K₂As₄O₁₁ (P-6)
functional: ML-r²SCAN with spin–orbit coupling
magnitude of the valence-band spin splitting: 0.03 meV

AlOF (P4₁2₁2)
functional: ML-r²SCAN with spin–orbit coupling
magnitude of the valence-band spin splitting: 0.01 meV

Cu₂InCs₃P₂ (Pm)
functional: ML-r²SCAN with spin–orbit coupling
magnitude of the valence-band spin splitting: 1.21 meV

RbYGa2Cl6 (R3)
functional: ML-r²SCAN with spin–orbit coupling
magnitude of the valence-band spin splitting: 0.80 meV

Y2Tl8Bi3As3S16 (R-3m)
functional: ML-r²SCAN with spin–orbit coupling
magnitude of the valence-band spin splitting: 0.00 meV

Tl₂CF₂ (P2₁/c)
functional: ML-r²SCAN with spin–orbit coupling
magnitude of the valence-band spin splitting: 0.00 meV

Ba₄ZrTi₃B₈O₂₄ (R-3c)
functional: ML-r²SCAN with spin–orbit coupling
magnitude of the valence-band spin splitting: 0.00 meV

P3H24Pt10C20Se3F9 (P-1)
functional: ML-r²SCAN with spin–orbit coupling
magnitude of the valence-band spin splitting: 0.00 meV

ZnCa₂SbP (P2₁/m)
functional: ML-r²SCAN with spin–orbit coupling
magnitude of the valence-band spin splitting: 0.00 meV

Ba₃Rb₃IO₈ (R-3m)
functional: ML-r²SCAN with spin–orbit coupling
magnitude of the valence-band spin splitting: 0.00 meV

Sr₄V₂O₂₁Se₆ (Fdd2)
functional: ML-r²SCAN with spin–orbit coupling
magnitude of the valence-band spin splitting: 0.01 meV

ZnYKCl₆ (P-31c)
functional: ML-r²SCAN with spin–orbit coupling
magnitude of the valence-band spin splitting: 0.00 meV